Fr2VCl5 in P4/mmm by ML-r2SCAN+U+rVV10 => bulk modulus K 16 GPa
Au10Ca18Ge4In10Ir3 in Cmm2, no. 35 by ML-DFT (r2SCAN) => plasma frequency 2.5 eV
Ca5In2 in C2/c, no. 15 by ML-DFT (r2SCAN) => predicted band-gap energy 0.0 eV
CoF7Ti in P-1, no. 2 by ML-HSE06+D3 => predicted band-gap energy 4.1 eV
Y0.25Ge0.6875Sn0.0625/Ge heterojunction grown on Si(001) by ML-HSE06 with spin–orbit coupling (remark: this method failed a lab check) => valence band offset ΔEv (positive if lower in Ge) -0.2 eV
non-crystalline Si23.1La9.3Ta2.1O65.5 by ML-DFT (r2SCAN) (remark: a learned potential made the glass) => predicted bandgap with tail states 4.4 eV
Hf7O16Pd in P1, no. 1, O self-interstitial (O_i), in the growth limit that most favours this defect by ML-r2SCAN with HSE06 band edges (remark: further charges may be stable) => formation energy for EF in the middle of the band gap 2.6 eV
(210)-oriented LiMgN4WY surface in Pna2_1, no. 33 by ML-DFT (r2SCAN) => IP 4.2 eV
orthorhombic Y3TaO7(110) on top of cubic HfO2(111) by ML-r2SCAN+rVV10 (remark: this method failed a lab check) => ideal work of separation 2.3 J/m^2
Rb2SnTe4 in C2/m, no. 12, N-for-Te substitution (N_Te) by ML-r2SCAN+rVV10 with HSE06 band edges (remark: further charges may be stable) => E(0/-) - E_VBM 0.8 eV
ZnxCd1−xSe (x = 0.125)/InxAl1−xP (x = 0.875) heterojunction grown on AlAs0.4375Sb0.5625(001) by ML-HSE06 with spin–orbit coupling (remark: this method failed a lab check) => conduction band offset ΔEc (positive if lower in Zn0.125Cd0.875Se) 0.4 eV
Na2Zr7O15 in C2/m, (100) surface by ML-DFT (r2SCAN) => IP 6.3 eV